Surrogate-model predictions

compound & system & functional & result \\
\hline
zinc-blende SiC & first-neighbour pair formed by one Nb atom in place of a host Si atom and the Na_i defect & ML-estimated HSE06 & binding energy (positive if they attract) (Nb_Si(+1) + Na_i(+1) → Nb_Si–Na_i(+2)) -0.15 eV \\
rutile TiO2 & F_O-P_O complex & surrogate HSE06 & binding energy for all-neutral constituents 1.5 eV \\